TiSi(001) [Pnma] contact to InF3(11-20) [R-3c], coincidence cell 3 by ML-r2SCAN+rVV10 with HSE06 band edges (remark: this method failed a lab check) → electron injection barrier 0.41 eV
P63/mmc Mg(10-11) on R-3m Bi2Te3(0001) by ML-r2SCAN+rVV10 with HSE06 band edges (remark: this method failed a lab check) → electron injection barrier -0.85 eV
C2/m Ni3Sn4(100) on R-3m Bi2Te2S(0001) by ML-r2SCAN+rVV10 with HSE06 band edges (remark: this method failed a lab check) → electron injection barrier -0.63 eV
MgPd(110) [Pm-3m] contact to SrIn2P2(0001) [P63/mmc], coincidence cell 2 by ML-r2SCAN+rVV10 with HSE06 band edges (remark: this method failed a lab check) → electron injection barrier 0.93 eV
TaNi2(112) [I4/mmm] contact to BaNb2O6(001) [C2221] by ML-r2SCAN+rVV10 with HSE06 band edges (remark: this method failed a lab check) → electron injection barrier 0.48 eV
I4/mmm TiGa3(101) on P63/mmc BaAgP(10-10) by ML-r2SCAN+rVV10 with HSE06 band edges (remark: this method failed a lab check) → electron injection barrier 0.62 eV
Fm-3m Ag(100) on F-43m AlSb(111)B by ML-r2SCAN+rVV10 with HSE06 band edges (remark: this method failed a lab check) → electron injection barrier 1.10 eV
Mg(10-11) [P63/mmc] contact to Sb2S3(100) [Pnma] by ML-r2SCAN+rVV10 with HSE06 band edges (remark: this method failed a lab check) → electron injection barrier 0.39 eV
Cu(111) [Fm-3m] contact to LaScO3(100) [Pnma] by ML-r2SCAN+rVV10 with HSE06 band edges (remark: this method failed a lab check) → electron injection barrier 2.35 eV
FePt(001) [P4/mmm] contact to MgGeP2(001) [I-42d] by ML-r2SCAN+rVV10 with HSE06 band edges (remark: this method failed a lab check) → electron injection barrier 1.23 eV
Ir3Si(101) [I4/mcm] contact to Ba4As2O(001) [I4/mmm] by ML-r2SCAN+rVV10 with HSE06 band edges (remark: this method failed a lab check) → electron injection barrier 0.23 eV
I4/mmm In(110) on P-3m1 La2O2Se(01-11) by ML-r2SCAN+rVV10 with HSE06 band edges (remark: this method failed a lab check) → electron injection barrier 1.31 eV